Rh₂Sb/Cd₂SeTe(001) Schottky junction
functional: ML-r²SCAN
interfacial energy: 0.68 J m⁻²

TiC/GaN(000-1) Schottky junction
functional: ML-r²SCAN
interfacial energy: -0.61 J m⁻²